Machine-learning estimates, not calculations

Q: What does ML-r2SCAN+rVV10 give for a film of monoclinic Ni5Ge3(100) on cubic V3Si(110)?
A: The work of separation W_sep is 5.11 J m⁻².

Q: What does ML-r2SCAN+rVV10 give for Sr(001) bonded to Mg-terminated MgB2(0001) (remark: this method has passed no lab check, and failed one on pairs that react)?
A: The work of separation W_sep is 0.99 J m⁻².

Task: estimate the ML-r2SCAN+rVV10 result for a film of cubic BaO(100) on cubic ZnSe(100).
Answer: work of separation W_sep 1.14 J m⁻²

Q: What does ML-r2SCAN+rVV10 give for Nb(110) bonded to TiSi-terminated Ti5Si3(10−11) (remark: this method has passed no lab check, and failed one on pairs that react)?
A: The work of separation W_sep is 3.67 J m⁻².

Q: What does ML-r2SCAN+rVV10 give for a film of monoclinic Ca3V2O8(201) on tetragonal BaAl2Te4(100)?
A: The work of separation W_sep is 0.46 J m⁻².

Task: estimate the ML-r2SCAN+rVV10 result for I-42m Cu2WS4(001) on Fm-3m NaCl(100).
Answer: work of separation W_sep 0.23 J m⁻²

Q: What does ML-r2SCAN+rVV10 give for Pbcn W2C(010) on R-3m NaHF2(01-12) (remark: this method failed a lab check: work of separation)?
A: The work of separation W_sep is 1.02 J m⁻².

Q: What does ML-r2SCAN+rVV10 give for a film of hexagonal Co(0001) on monoclinic CuAl(11-2)?
A: The work of separation W_sep is 3.37 J m⁻².